Surrogate-model predictions

zinc-blende GaP in F-43m, Li on the Ga sublattice next to a single Sn atom replacing Ga | ML-predicted HSE06 | binding energy (positive if they attract) (Li_Ga(-1) + Sn_Ga(+1) → Li_Ga–Sn_Ga(0)) 0.46 eV
SiC in F-43m, interstitial P diffusion, 3C, charge 0 | ML-estimated HSE06 | migration barrier 1.52 eV
low quartz (SiO2), N on O's site next to Y on Si's site | surrogate HSE06 (remark: shallow levels aren't counted) | transition level for +2/+1 relative to the VBM 1.33 eV
hexagonal La2O3 in P-3m1, complex of a Cu_La substitution and a Li_i interstitial | ML-estimated HSE06 | charge-conserving binding energy for Cu_La(0) + Li_i(+1) → Cu_La–Li_i(+1) 0.79 eV
cubic Y2O3 in Ia-3, Ca on Y's site next to P on O's site | surrogate HSE06 | E_B (neutral) 2.66 eV
rutile SnO2 in P42/mnm, Ge on the Sn site paired with Ta replacing a Sn atom | surrogate HSE06 | binding energy with pair and constituents neutral 0.07 eV
quartz-type GeO2, substitutional lanthanum on the germanium sublattice beside boron on the germanium site | ML-estimated HSE06 (remark: shallow levels aren't counted) | transition level above valence band (+2/+1) 0.4 eV
rhombohedral perovskite LaAlO3, N_O substitution paired with rhenium replacing a lanthanum atom | ML-HSE06 | binding energy associated with N_O(+3) + Re_La(+4) → N_O–Re_La(+7) -0.77 eV
α-Al2O3 in R-3c, Na at a site normally held by Al immediately neighbouring As at a site normally held by Al | ML-HSE06 | stabilization energy of the pair in As_Al(+2) + Na_Al(+1) → As_Al–Na_Al(+3) 0.06 eV
cubic Sc2O3 in Ia-3, Li at an interstitial site as a nearest neighbour of Mo substituting for Sc | ML-estimated HSE06 (remark: shallow levels aren't counted) | energy of the 0/-1 transition above the valence band top 5.01 eV
B4 ZnO, Zr_Zn-Be_i pair | ML-estimated HSE06 | fixed-charge binding energy for Zr_Zn(+2) + Be_i(+2) + 2 e⁻ → Zr_Zn–Be_i(+2) -0.76 eV
bixbyite In2O3, N_O-Li_i pair | ML-estimated HSE06 (remark: shallow levels aren't counted) | +4/+3 ionization level above the VBM 0.87 eV